Estimated by a model fitted to DFT

We ran estimated hybrid DFT (HSE06) on the Cr-N pair (Cr(i)–N(O)) in baddeleyite-type hafnia (remark: shallow levels aren't counted) and found that its acceptor ionization energy (0/-1) is 4.1 eV.
We ran ML-predicted hybrid DFT (HSE06) on the Mn-C pair (Mn(i)–C(i)) in theta-aluminum oxide (remark: shallow levels aren't counted) and found that its donor level (+1/0) above Ev is 4.13 eV.